amorphous (Sc2O3)0.37(SiO2)0.63 by ML-r²SCAN (remark: a learned potential made the glass) => static dielectric constant 10.6
ZnBe4Te5 (Cmc21), neutral Te vacancy, Te-rich by ML-r²SCAN => defect formation energy 3.67 eV